Crystal & Space group & Case & Functional & Remark & Transition level above valence band (+1/0) [eV] \\
\hline
Rh$_2$O$_3$ & C2/m, No. 12 & interstitial O & ML-r2SCAN with HSE06 band edges & further charges may be stable & 0.66 \\
HgGe2N3 & Cmc21 & N vacancy & ML-DD-RSH-CAM & further charges may be stable & 1.84 \\
ordered Ge$_{0.75}$Si$_{0.25}$O$_2$ & P2$_1$/c, No. 14 & Si-site Ti & ML-HSE06 hybrid DFT & further charges may be stable & 0.29 \\
K$_2$HgO$_2$ & I4/mmm, No. 139 & interstitial K & ML-HSE06 hybrid DFT & further charges may be stable & 2.98 \\
Ag$_7$TaSe$_6$ & Pc, No. 7 & Ag-site Rh & ML-HSE06 hybrid DFT & further charges may be stable & 0.57 \\
BaCdTe$_2$ & P3m1, No. 156 & Cd-site vacancy & ML-HSE06 hybrid DFT & further charges may be stable & 0.23 \\
CaO & P4$_2$/mnm, No. 136 & O-site vacancy & ML-DD-RSH-CAM & further charges may be stable & 4.74 \\
Ba$_4$Sn$_3$O$_{10}$ & I4/mmm, No. 139 & O-site C & ML-r2SCAN with HSE06 band edges & further charges may be stable & 2.48 \\
CaMg(AsO4)F & C2/c & S on F's site & ML-r2SCAN with HSE06 band edges & further charges may be stable & 3.15 \\
GeSi$_2$O$_6$ & P4$_3$2$_1$2, No. 96 & Ge-site Sb & ML-r2SCAN with HSE06 band edges & further charges may be stable & 3.66 \\
ordoñezite (ZnSb$_2$O$_6$) & - & Sb-site Te & ML-r2SCAN with HSE06 band edges & further charges may be stable & 2.68 \\
YNbO$_4$ & I4$_1$/a, No. 88 & O-site vacancy & ML-DD-RSH-CAM & further charges may be stable & 4.86 \\